A fitted model's guesses for materials that may not exist (not simulated directly):

[ML-DFT-r2SCAN] hexagonal Ca2HfZr3P6 [P-6m2, hexagonal], (10-11) face: surface energy σ = 1.3 J/m^2
[ML-DFT-r2SCAN] film of VPd3 on ZnO(000-1): γ_int = 0.7 J/m^2
[ML-r2SCAN with HSE06 band edges] monoclinic LaNbO4 [C2/c, monoclinic], substitutional molybdenum impurity at the niobium site (Mo_Nb), at the chemical potential limit most favorable to the defect (remark: further charges may be stable): defect formation enthalpy with the Fermi energy at midgap = -1.2 eV
[ML-r2SCAN, quasi-harmonic to first order] La2ZrN3 [P21/m]: mean linear thermal expansion coefficient at 300 K from r2SCAN = 9 ×10⁻⁶ K⁻¹
[an ML model of a learned potential] amorphous SiSbSe (atomic ratio Si:Sb:Se = 19:27:54): mass density ρ_m = 4.2 g/cm^3
[ML-r2SCAN with HSE06 band edges] trigonal GeSi3O8 [P3221, trigonal], substitutional antimony impurity at the germanium site (Sb_Ge) (remark: further charges may be stable): E(+1/0) - E_VBM = 3.7 eV
[ML-DFT-r2SCAN] SnHf8O6 [C2/c], (010) surface: E_vac − E_F = 3.5 eV
[ML-r2SCAN+rVV10 with HSE06 band edges] ML WS2/PtTe2 interface (remark: this method failed a lab check): E_c − E_F at the interface = 0.6 eV
[ML-r2SCAN+U] Li6Mn9O20 [P-1]: conduction-band effective mass = 4 m₀
[ML-r2SCAN+rVV10 with HSE06 band edges] AuSn(10-10)/GaPO4(10-12) stack, lattice match 2 (remark: this method failed a lab check): E_c − E_F at the interface = 2.6 eV
[ML-DFT-HSE06] Suzuki-type Na6CdCl8, substitutional selenium impurity at the chlorine site (Se_Cl) (remark: further charges may be stable): E(0/−1) - E_VBM = 2.7 eV
[ML-r2SCAN+rVV10, quasi-harmonic to first order] C12H13CuN3O6 [P-1]: mean linear thermal expansion coefficient at 300 K from r2SCAN = 17 ×10⁻⁶ K⁻¹
[ML-DFT-r2SCAN] triclinic Co2Ni2P3RuRh [P1, triclinic], (110) face: surface energy σ = 1.8 J/m^2
[ML-DFT-r2SCAN] SrCuOsO5 [C2/c], neutral Sr vacancy, Sr-rich: defect formation enthalpy ΔH_f = 7.8 eV
[an ML model of a learned potential] amorphous Si–Sr–O–N (25.6 at.% Si, 14.4 at.% Sr, 49.3 at.% O and 10.8 at.% N): mass density ρ_m = 3.3 g/cm^3
[ML-DFT-r2SCAN] hexagonal Y [P63/mmc, hexagonal], Ru as a dilute alloying solute: solution energy referenced to the solute's elemental chemical potential = 0.2 eV